Estimated by a model fitted to DFT

Crystal; Space group; Case; Theory; Migration barrier [eV]
Cu2O; Pn-3m; Sb migration by the interstitial mechanism, cuprite, charge +5; ML-estimated r2SCAN; 1.48
4H-carborundum; -; diffusion of C-site As via C vacancies, charge state 0; ML-r2SCAN; 4.15